ZrW₂/ZnTe(110) interface by ML-r2SCAN meta-GGA → interface energy 0.8 J m⁻²
trigonal Sc₂O₂S (scandium oxysulfide) [P3̄m1, #164] by ML-r2SCAN meta-GGA → me* 0.8 m_0
trigonal CdCuSe₂ [P3m1, #156] by ML-r2SCAN meta-GGA → plasma frequency 3.0 eV
largely disordered Ba₃Ir deposited on Al₂O₃, with 2 O/nm² at the interface by ML-r2SCAN meta-GGA (remark: a learned potential made the glass) → rigid work of separation 2.5 J m⁻²
cubic Co₂₁Th₂B₆(111) surface [Fm3̄m, #225] by ML-r2SCAN meta-GGA → specific surface energy 2.1 J m⁻²
a-SiO₂/a-HfO₂ heterostructure with a ternary oxide interlayer of 75 cation% U and 25 cation% Pr by ML-r2SCAN meta-GGA (remark: a learned potential made the glass; this method failed a lab check; the HfO2 is largely crystalline) → ΔVth -0.25 V
rhenium in nickel at 900 K by ML-r2SCAN meta-GGA → grain-boundary segregation free energy ΔG_seg -0.2 eV
tetragonal BeCa₂Ge₂O₇ [P4̄2₁m, #113] by ML-HSE06 hybrid DFT → optical dielectric constant 3.0
orthorhombic Au₆Pb₂Ru₂MnSc [Pmm2, #25] by ML-r2SCAN meta-GGA → plasma frequency 3.7 eV
Ni(111) contact to 1L-PtTe₂ by ML-r²SCAN+rVV10 with HSE06 band edges (remark: this method failed a lab check) → Schottky barrier Φn 1.0 eV
orthorhombic Zn₃CaO₄(211) surface [Pmn2₁, #31] by ML-r2SCAN meta-GGA → specific surface energy 1.0 J m⁻²
monoclinic C₁₄H₁₂CdN₈O₂ [C2/c, #15] by ML-r²SCAN+rVV10 → hole effective mass 9 m_0
Ti₃Al(0001) contact on ScNbO₄(110) by ML-r²SCAN+rVV10 with HSE06 band edges (remark: this method failed a lab check) → Schottky barrier Φn 0.7 eV
monoclinic Zn₂Mg₅O₇ [Cc, #9] by ML-r2SCAN meta-GGA → high-frequency dielectric constant ε∞ (r2SCAN) 3.2
amorphous Sb₀.₄₁Te₀.₅₉ by ML-r²SCAN+D3 (remark: a learned potential made the glass) → E_form 0.0 eV atom⁻¹
monoclinic PtGeS₄ [P2/m, #10] by ML-HSE06, on the structure from r²SCAN+rVV10 → high-frequency dielectric constant (HSE06) 9